Output of a DFT surrogate for real and hypothetical materials (not calculations).

| formula | symmetry | theory | mean electron effective mass [electron masses] |
|---|---|---|---|
| Na2Se2 | P63/mmc | ML-r2SCAN+rVV10 | 0.29 |
| NaBe3F9 | Pnma | ML-r²SCAN | 8.7 |
| YbSeO3F | P21/c | ML-r²SCAN | 44 |
| C9H11N3Zn2 | P-1 | ML-r2SCAN+rVV10 | 4.5 |
| Mg2Ba4O3F6 | C2/m | ML-r²SCAN | 0.69 |
| Si3As2S3 | P21/c | ML-r2SCAN+rVV10 | 0.70 |
| FeCaSiO4 | Cc | ML-r2SCAN+U | 0.94 |
| Bi6TeO12 | R-3 | ML-r2SCAN+rVV10 | 1.21 |
| GaLi5Cl8 | Cmmm | ML-r2SCAN+U | 1.02 |
| NaTlBi2Ti2O8 | P1 | ML-r2SCAN+rVV10 | 1.00 |
| HfCu2Te3 | P21/m | ML-r2SCAN+rVV10 | 0.61 |
| TiEuO3Cl | C2/m | ML-r²SCAN | 12.8 |
| P9Sb7O32 | P-31m | ML-r2SCAN+U | 2.04 |
| UPb2Li3Se6 | C2/m | ML-r²SCAN | 11.2 |
| Na2Dy(CO3)2(OH) | C2/c | ML-r2SCAN+rVV10 | 2.37 |
| TiAlScBeO6 | P212121 | ML-r²SCAN | 6.6 |
| Hg3Te3SO12 | P-1 | ML-r2SCAN+rVV10 | 1.09 |
| Se6H12CaO12Zn | C2/c | ML-r2SCAN+rVV10 | 2.11 |
| GaAgKF6 | C2 | ML-r²SCAN | 20.4 |
| C20H26Br4F2N8Bi4 | P-1 | ML-r2SCAN+rVV10 | 3.6 |
| ordered Sr0.5Ca0.5MoO4 | I-4m2 | ML-r²SCAN | 1.18 |
| CsTmCdS3 | Cmcm | ML-r2SCAN+rVV10 | 0.57 |
| GaF3 | P4/mbm | ML-r²SCAN | 0.50 |
| Sr3Li3Sb2P | P-62m | ML-r2SCAN+rVV10 | 0.45 |
| Rb2HoMoS8P | Ibca | ML-r²SCAN | 2.8 |
| WLuO4Cl | P-1 | ML-r²SCAN | 1.76 |
| AuSnBa2RbSe9 | P1 | ML-r2SCAN+rVV10 | 0.89 |
| Cu4Ca5S7 | P-3m1 | ML-r²SCAN | 0.53 |
| C22H20Ti6MnS4 | P-1 | ML-r2SCAN+rVV10 | 7.5 |
| Pr2O2Te | P63/mmc | ML-r²SCAN | 0.64 |
| MnGa2Se3S | P1 | ML-r2SCAN+rVV10 | 0.79 |
| Sc2ZnO4 | P21/c | ML-r2SCAN+rVV10 | 1.00 |